# Values estimated by a neural network

an ML model of a dielectric-dependent hybrid + SOC predicts that the junction between LaScO<sub>3</sub> and Pb<sub>0.5</sub>Sr<sub>0.5</sub>TiO<sub>3</sub>, (001) orientation, at the in-plane lattice constant of CaSn<sub>0.25</sub>Ti<sub>0.75</sub>O<sub>3</sub> (remark: this method failed a lab check) has a valence-band edge of LaScO<sub>3</sub> above that of Sr<sub>0.5</sub>Pb<sub>0.5</sub>TiO<sub>3</sub> of -1.09 eV. an ML model of a dielectric-dependent hybrid + SOC gives the junction between SrGeO<sub>3</sub> and KTaO<sub>3</sub>, (001) orientation, at the in-plane lattice constant of SrSnO<sub>3</sub> (remark: this method failed a lab check) a valence-band edge of SrGeO<sub>3</sub> above that of KTaO<sub>3</sub> of 0.38 eV. an ML model of a dielectric-dependent hybrid + SOC gives the junction between LaSc<sub>0.25</sub>Al<sub>0.75</sub>O<sub>3</sub> and PbTi<sub>0.75</sub>Sn<sub>0.25</sub>O<sub>3</sub>, (001) orientation, at the in-plane lattice constant of LaAlO<sub>3</sub> (remark: this method failed a lab check) a valence-band edge of LaAl<sub>0.75</sub>Sc<sub>0.25</sub>O<sub>3</sub> above that of PbSn<sub>0.25</sub>Ti<sub>0.75</sub>O<sub>3</sub> of -1.22 eV. an ML model of a dielectric-dependent hybrid + SOC predicts that SrZrO3/KNbO3 on SrTiO3(001) (remark: this method failed a lab check) has a valence-band edge of SrZrO<sub>3</sub> above that of KNbO<sub>3</sub> of -0.31 eV.